Surrogate-model predictions

With estimated HSE06, we obtain for the Ca_Al-O_i complex in α-Al2O3 (remark: shallow levels aren't counted) a position of the +2/+1 level above the VBM of 0.36 eV.
With ML-predicted HSE06, we obtain for Zr on Hf's site next to interstitial Hf in HfO2 (Pca21) (remark: shallow levels aren't counted) a +2/+1 thermodynamic level (from VBM) of 4.54 eV.